{"compound": "amorphous Sb36Ag64", "method": "ML-r²SCAN+rVV10", "remark": "a learned potential made the glass", "modulus of elasticity in tension [GPa]": 45.4}
{"compound": "amorphous Ta69Ti25Hf6 oxide", "method": "ML-r²SCAN+rVV10", "remark": "a learned potential made the glass", "modulus of elasticity in tension [GPa]": 99}
{"compound": "Si–C–N glass (45 at.% Si, 45 at.% C and 10 at.% N, mass density 2.448 g cm⁻³)", "method": "ML-r²SCAN+rVV10", "remark": "a learned potential made the glass", "modulus of elasticity in tension [GPa]": 212}
{"compound": "Si0.59B0.19Y0.16Al0.06O1.795 glass", "method": "ML-r²SCAN+rVV10", "remark": "a learned potential made the glass", "modulus of elasticity in tension [GPa]": 65}
{"compound": "W0.39Ge0.49Se0.12 glass", "method": "ML-r²SCAN+rVV10", "remark": "a learned potential made the glass", "modulus of elasticity in tension [GPa]": 101}
{"compound": "amorphous Si75Ta21Al4 oxide", "method": "ML-r²SCAN+rVV10", "remark": "a learned potential made the glass", "modulus of elasticity in tension [GPa]": 66}
{"compound": "amorphous Al66Hf34 oxynitride with 5% N", "method": "ML-r²SCAN+rVV10", "remark": "a learned potential made the glass", "modulus of elasticity in tension [GPa]": 159}
{"compound": "amorphous B52Te41Cu7 oxynitride with 6% N", "method": "ML-r²SCAN+rVV10", "remark": "a learned potential made the glass", "modulus of elasticity in tension [GPa]": 45.6}
{"compound": "Mg0.45In0.38Ga0.14Si0.03O1.29 glass", "method": "ML-r²SCAN+rVV10", "remark": "a learned potential made the glass", "modulus of elasticity in tension [GPa]": 116}
{"compound": "amorphous La43Zn37Zr20 oxide", "method": "ML-r²SCAN+rVV10", "remark": "a learned potential made the glass", "modulus of elasticity in tension [GPa]": 90}
{"compound": "glassy Co0.81Nb0.07B0.12", "method": "ML-DFT-r2SCAN", "remark": "a learned potential made the glass; the modulus is about 15% above a fully relaxed glass's", "modulus of elasticity in tension [GPa]": 166}
{"compound": "As0.38Te0.34Se0.28 glass", "method": "ML-r²SCAN+rVV10", "remark": "a learned potential made the glass", "modulus of elasticity in tension [GPa]": 17.3}
{"compound": "amorphous Al96Se4 oxide", "method": "ML-r²SCAN+rVV10", "remark": "a learned potential made the glass", "modulus of elasticity in tension [GPa]": 161}
{"compound": "glassy Sn0.57La0.25As0.18", "method": "ML-r²SCAN+rVV10", "remark": "a learned potential made the glass", "modulus of elasticity in tension [GPa]": 46.6}
{"compound": "a-La₂O₃-TeO₂-TiO₂ (molar ratio 28.2:48.7:23.1)", "method": "ML-r²SCAN+rVV10", "remark": "a learned potential made the glass", "modulus of elasticity in tension [GPa]": 59}
{"compound": "amorphous Hf48Sr31La10Ba11 oxide", "method": "ML-r²SCAN+rVV10", "remark": "a learned potential made the glass", "modulus of elasticity in tension [GPa]": 82}